# Predictions of a model fitted to DFT for possibly hypothetical materials

With ML-r²SCAN, we obtain for Cu₇Al₂O₁₀ (space group C2/m) a formation energy from the elements of -1.35 eV atom⁻¹.

Calculations on Cu(111) on Hf-ended SrHfO3(101) (orthorhombic perovskite structure) with ML-r2SCAN+rVV10 with HSE06 band edges yield a ΦBn of 2.67 eV.

Calculations on Ba-site Tb (Tb_Ba) in BaPbS₄ (space group C2) with an ML model of the study of a defect (r2SCAN+rVV10, against HSE06's band edges) (remark: further charges may be stable) yield a defect formation energy at mid-gap under the most favorable growth conditions of 1.14 eV.

With ML-r2SCAN+rVV10, we obtain for a Ru (0001) coating on B-terminated TaB₂ (0001) (remark: this method failed a lab check) an ideal work of separation (W_sep) of 4.64 J/m^2.

With ML-HSE06, we obtain for Se-site Mg (Mg_Se) in SnSe₂ (space group Ibam) (remark: further charges may be stable) a (0/-) thermodynamic transition level above the valence band edge of 1.69 eV.

Calculations on the (101) surface of Al2GeO (space group I-42d) with ML-r²SCAN yield a γ_surf of 0.61 J/m^2.

With ML-r²SCAN, we obtain for Ca₂MnRh₃O₈ (space group R3m) (remark: without LO-TO splitting) a highest phonon wavenumber at q = 0 (without LO–TO splitting) of 616 1/cm.

With an ML model of a dielectric-dependent hybrid+SOC, we obtain for β-Al₀.₇₅Ga₁.₂₅O₃/β-Al₀.₇₅In₀.₂₅GaO₃, pseudomorphic on β-AlIn₀.₂₅Ga₀.₇₅O₃(001) (remark: this method failed a lab check) a CBM of β-Al₀.₇₅In₀.₂₅GaO₃ relative to β-Al₀.₇₅Ga₁.₂₅O₃ of -0.22 eV.

Calculations on Sr₃Si₈P₁₄ (space group P2₁/c) with ML-r2SCAN+rVV10 yield an αV/3 at room temperature of 7.9 ppm/K.

With ML-r²SCAN, we obtain for C2H2N6 (space group P21/c) (temperature: 300) an average LTC at room temperature excluding isotope scattering, from r2SCAN Boltzmann transport calculations of 3.3 W/(m K).

With ML-r²SCAN, we obtain for C14H12O8Zn2 (space group I41/a) a shear elastic modulus of 7.4 GPa.

Calculations on MnPt (101) [P4/mmm]/MgTe₂O₅ (010) [Pbcn] with ML-r2SCAN+rVV10 with HSE06 band edges (remark: this method failed a lab check) yield a ΦBn of 1.92 eV.

Calculations on the (001) surface of ErAgAs2 (space group P4/nmm) with ML-RPBE yield a RPBE adsorption energy of H of -0.08 eV.

Calculations on In₀.₁₈₇₅Al₀.₁₂₅Ga₀.₆₈₇₅As/AlAs, pseudomorphic on GaAs(001) with ML-HSE06+SOC (remark: this method failed a lab check) yield a CBM of AlAs relative to In₀.₁₈₇₅Al₀.₁₂₅Ga₀.₆₈₇₅As of 0.16 eV.

With ML-r²SCAN, we obtain for Y3MgPd12 (space group P4/mmm) a ħω_p of 3.97 eV.

Calculations on Y₈P₄Se₃ (space group C2/m) with ML-r²SCAN yield a ħω_p of 2.91 eV.